# ML estimates for known or invented materials (not simulated directly)

compound; space group; case; functional; result
Ba5LaPt2; Cmcm; -; ML-r2SCAN meta-GGA; estimated band gap with spin-orbit coupling 0.00 eV
As2Ga8La2Ru3Zr8; P3m1; -; ML-r²SCAN+rVV10; cohesive energy 5.46 eV/atom
Sr2CaRh2; Immm; -; ML-r2SCAN meta-GGA; plasmonic quality −ε1/ε2 at 633 nm 0.05
Cd5Mn5S20Y3Zr2; P-1; -; ML-r2SCAN meta-GGA; Poisson ratio 0.349
GaO8P2Sc; P2; calculated at 300 K; ML-r²SCAN+U; heat capacity weighted anharmonic linewidth percent of frequency 2.67
CaSnSr2Te4; C2/m; -; ML-r2SCAN meta-GGA; estimated gap slope with log volume 2.58 eV
MgFeHgF6; C2; -; ML-r²SCAN+U; estimated least direct gap slope with log volume -0.73 eV
Ag8Pd2Si3Sr4Ti3; P1; -; ML-r2SCAN meta-GGA; reflectance (633 nm) 52.0 %
Ga3PaTa2N8; P-3m1; -; ML-r2SCAN meta-GGA; hole mass (in the ab plane) 1.01 m_e
Ti2In3Ni13Ir; Imm2; -; ML-r2SCAN meta-GGA; Debye temperature 407 K
Cl2I2O6S2; P2_12_12_1; -; ML-r²SCAN+rVV10; distance to the next conduction band 0.00 eV
Ba2GaMg3P2Pt4; P1; -; ML-r2SCAN meta-GGA; unscreened plasma energy of free electrons 2.82 eV
CaMoO6Ti (0001); P312; from the bulk band edges; ML-r2SCAN meta-GGA; electron affinity 2.93 eV
IrRh4S8; P2/m; -; ML-r2SCAN meta-GGA; spin polarisation at Fermi level 26 %
Ge2LiO8V; C2/m; -; ML-r²SCAN+U and HSE06; birefringence 0.285
MoOS2SeW; P1; -; ML-r²SCAN and r²SCAN+rVV10; highest polar longitudinal frequency 645 cm-1